Estimates only: a machine-learned model predicted what each named method would give, and no value below is a calculation or measurement. Some random noise has been added.

Property: complex binding energy (energy released on pairing) for neutral pair from neutral constituents; system: a pair made of silver at an interstitial site and rhenium substituting for scandium (Ag_i–Re_Sc) in cubic scandia (Ia-3, No. 206); ML-HSE06 hybrid DFT value: 0.9 eV.
[ML-HSE06 hybrid DFT] The binding energy (positive if they attract) (between neutral defects) for the complex formed by an O monovacancy and Pt at an interstitial site (V_O–Pt_i) in ZnO is 2.9 eV.
Applied to a layer of CuZn(110) on a substrate of fluorite-type CoSi2(111) with Cl at a coverage of 0.31 ML sandwiched between them (remark: this method has passed no lab check, and failed one on pairs that react), ML-r2SCAN+rVV10 gives the relaxed separation work as 0.92 J m-2.
Checked the ML-r2SCAN meta-GGA relaxed work of separation (impurity left on the energetically preferred surface) for the Sn(100)/FeSi-type CoSi(110) stack with a sheet density of 6.2e14 B atoms per cm² between the layers (remark: not checked against measurements) and got 0.8 J m-2.
The ML-HSE06 hybrid DFT prediction for the E_bind for neutral pair from neutral constituents (isolated defects minus complex) of Br on F's site next to C on Ca's site in CaF2 (Fm-3m) is about 1.2 eV.
For reference, the ML-r2SCAN meta-GGA best-site segregation energy for one Al atom in place of a host Si atom at the buried interface of Pd2Ga-covered Si(110) (remark: an idealized interface) is -1.3 eV.
Using ML-r2SCAN meta-GGA, we find that the work of separation after relaxation for La(111) bonded to CrB-type VB(101) with S at a dose of 5.9e14 cm^-2 in between (remark: not checked against measurements) is 1.8 J m-2.
Turning to the B_i-B_i complex in diamond-cubic Ge (Fd-3m, #227), the ML-HSE06 hybrid DFT pair binding energy for neutral defects (positive if bound) amounts to 2.5 eV.
In the ML-r2SCAN meta-GGA description of interstitial Hf at the Si(111) face beneath a layer of Er (hcp) (remark: an idealized interface), the solute segregation energy (energy with the dopant at its preferred interface site less that with it in the semiconductor) is -1.3 eV.
Property: impurity-modified work of separation; system: Pb(111) on ruthenium diboride-type RuB2(110) with H at 13.7 atoms per nm² trapped beneath the film (remark: not checked against measurements); ML-r2SCAN meta-GGA value: 0.27 J m-2.
The entry for carbon at the nitrogen position neighboring magnesium at the boron position in h-boron nitride records the ML-HSE06 hybrid DFT E_bind (positive = bound) for neutral pair from neutral constituents as 0.5 eV.
The ML-r2SCAN+rVV10 number for the work of separation (relaxed separated slabs minus the joined interface, per unit area, with the impurity on its preferred side) of Pt(001) deposited over 1.1e15 O atoms per square centimetre on Hf-terminated orthorhombic perovskite-type SrHfO3(010) (remark: this method failed a lab check: a work of adhesion's change between two substrates) is about 1.4 J m-2.
For a film of Ba(110) on rock salt-type TiC(110) with a sheet density of 1.4e15 F atoms per cm² at the interface (remark: this method has passed no lab check, and failed one on pairs that react), the relaxed separation energy per unit area expected from ML-r2SCAN+rVV10 is about 1.48 J m-2.
